ML estimates for materials that may not exist (not calculations).

Formula; Method; Remark; φBn [eV]
Mo3Ge contact to Ga2AsSb(110); ML-r2SCAN with HSE06 band edges; this method failed a lab check; 0.10